{"formula": "VCr2N", "sg": "Cmcm", "xc": "ML-DFT (r2SCAN)", "universal anisotropy index (5G_V/G_R + K_V/K_R − 6)": 0.128}
{"formula": "Cs₂Rb₄Li₃AsP₂O₁₂", "sg": "Cm, monoclinic", "xc": "ML-DFT (r2SCAN)", "universal anisotropy index (5G_V/G_R + K_V/K_R − 6)": 0.48}
{"formula": "Ca2Cu3GaSi4", "sg": "P-4m2", "xc": "ML-DFT (r2SCAN)", "universal anisotropy index (5G_V/G_R + K_V/K_R − 6)": 0.198}
{"formula": "Be₃MnS₄", "sg": "P3m1, trigonal", "xc": "ML-DFT (r2SCAN)", "universal anisotropy index (5G_V/G_R + K_V/K_R − 6)": 0.219}
{"formula": "Sc₃RuGa₅", "sg": "P6̄2m, hexagonal", "xc": "ML-DFT (r2SCAN)", "universal anisotropy index (5G_V/G_R + K_V/K_R − 6)": 0.257}
{"formula": "Ca₃Al₄In₄", "sg": "Immm, orthorhombic", "xc": "ML-DFT (r2SCAN)", "universal anisotropy index (5G_V/G_R + K_V/K_R − 6)": 0.91}
{"formula": "Ti4Nb4Sc3", "sg": "C2/m", "xc": "ML-DFT (r2SCAN)", "universal anisotropy index (5G_V/G_R + K_V/K_R − 6)": 0.63}
{"formula": "La₂Mo₆Al", "sg": "P3̄m1, trigonal", "xc": "ML-DFT (r2SCAN)", "universal anisotropy index (5G_V/G_R + K_V/K_R − 6)": 0.52}
{"formula": "YbMn₂Si₂", "sg": "I4/mmm, tetragonal", "xc": "ML-DFT (r2SCAN)", "universal anisotropy index (5G_V/G_R + K_V/K_R − 6)": 0.151}
{"formula": "Ba₄AsO", "sg": "Cm, monoclinic", "xc": "ML-r2SCAN+rVV10", "universal anisotropy index (5G_V/G_R + K_V/K_R − 6)": 3.0}
{"formula": "Ag₂BiCuF₈", "sg": "P2/m, monoclinic", "xc": "ML-DFT (r2SCAN)", "universal anisotropy index (5G_V/G_R + K_V/K_R − 6)": 3.4}
{"formula": "RaGd₂Si₃O₁₀", "sg": "P2₁/m, monoclinic", "xc": "ML-DFT (r2SCAN)", "universal anisotropy index (5G_V/G_R + K_V/K_R − 6)": 0.85}